Crystal  Symmetry  Functional  Elastic shear modulus [GPa]
tetragonal SiRuO4  I41md  ML-DFT-r2SCAN  151
Zr4Rh3Au  Imm2  ML-DFT-r2SCAN  37.3
Mg7Zn4Ag3Pd18  Immm  ML-DFT-r2SCAN  46.9
trigonal Li2Zr3O4  P3m1  ML-DFT-r2SCAN  87
LaYTa2NO  Cm  ML-DFT-r2SCAN  77
orthorhombic NiRuIr2  Pmmm  ML-DFT-r2SCAN  173
orthorhombic Al4Ni3AgSnRh3  Pmmm  ML-DFT-r2SCAN  70
rhombohedral Ge2As6Se10S  R-3m  ML-DFT-r2SCAN  19.8
monoclinic Na6PdPuTiO4F8  C2/m  ML-r2SCAN+rVV10  35.8
trigonal Y2ZrSi5Ni12W  P-31m  ML-DFT-r2SCAN  81
tetragonal Gd2Ni3P4  P-4m2  ML-DFT-r2SCAN  81
tetragonal Mn3Pd6Sb  P4/mmm  ML-DFT-r2SCAN  54
tetragonal Mn4Co8Ge3P  I4/mmm  ML-DFT-r2SCAN  109
orthorhombic TlPbI2Br  Cmcm  ML-r2SCAN+rVV10  8.6
FeNiAuGe2  P3m1  ML-DFT-r2SCAN  32.3
cubic RhGa12  Im-3  ML-DFT-r2SCAN  35.9
monoclinic NiTi11O24  P2  ML-r2SCAN+U  95
Sr2MgCo4Al3  P-4m2  ML-DFT-r2SCAN  33.6
Ba4LiMg2Nb3Te12  P-62m  ML-r2SCAN+rVV10  22.4
monoclinic RbBa3Y7S9O5  P21/c  ML-DFT-r2SCAN  32.7
trigonal Hf2SiCl2  P-3m1  ML-DFT-r2SCAN  17.4
monoclinic PbSn3Se4  P21/m  ML-r2SCAN+rVV10  19.3
LiV2(PO4)3  P21/c  ML-r2SCAN+U+rVV10  53
YSc3Si3NiO13  P21/m  ML-DFT-r2SCAN  73